Estimates, from a fitted model

Columns: ML-estimated temperature of fusion [K]; ML-estimated average atomic volume [Å³]; ML-estimated formation energy [eV atom⁻¹]
Mo1 Pb2 Se5 is 1047 27 -0.43
B1 Br11 Ge2 is 323 33 -0.67
Al2 Be1 S4 is 1445 16.7 -1.34
AsRbZn is 1172 28 -0.54
Ca1 Mg6 P2 Sb4 Si1 is 1244 25 -0.59
V6CoI2Br2F (P21/c) is 1144 21 -0.79
Al1 Na1 S2 is 1269 22 -1.47
LuRhC2 is 1948 12.4 -0.45
Ga1 Li3 is 708 16.4 -0.21
Ge0.13Sn0.87Te is 926 31 -0.30
Ca1 N4 Sr2 W1 (Pmn21) is 1776 17.3 -1.11
CrPtIn is 1520 17.4 -0.34
I6 Mo1 is 509 38 -0.17
As1 H5 is 158 12.8 0.14
Al2 Au1 Te4 Tl1 is 1086 29 -0.45
Co3 Mg3 P5 is 1423 14.8 -0.61
Ho4MgNi5Sn2Pd is 1420 18.3 -0.60
In2 Pt3 Se2 is 1164 19.6 -0.49
O5 Tl4 Zn3 is 1021 17.7 -1.09
Br11 Cs1 Hg5 is 571 33 -0.77
NbBiCl8 is 537 28 -1.20
As2 K1 Sb1 Se6 is 711 28 -0.38
RbPd is 814 33 -0.02
Ce1 Cs3 F9 La1 is 1214 21 -3.79
As1 F3 is 299 16.5 -2.19
B3 Co6 Si2 Ti6 is 1923 11.7 -0.71
La1 Ni1 is 1138 23 -0.27
Pb2 Pt3 S2 is 1112 21 -0.38
RbSbO3 is 1679 16.2 -1.84
Ge1 Lu4 S4 is 2277 23 -1.95
Bi1 K1 Se6 Zr2 is 1322 28 -1.20
Cl24 Cs9 Nd1 Re3 is 841 31 -1.81